Estimated by a model fitted to DFT

HfZrO<sub>4</sub> [Pc, no. 7], Sr incorporated on the Hf sublattice next to Si incorporated on the Zr sublattice, alloy in an ordered configuration by ML-estimated HSE06 hybrid DFT → binding energy (energy released on pairing) for neutral pair from neutral constituents 1.54 eV
Si-I, N interstitial defect next to a Co interstitial defect by ML-estimated HSE06 hybrid DFT → binding energy (energy released on pairing) for Co<sub>i</sub><sup>+1</sup> + N<sub>i</sub><sup>-1</sup> → (Co<sub>i</sub>–N<sub>i</sub>)<sup>0</sup> 1.56 eV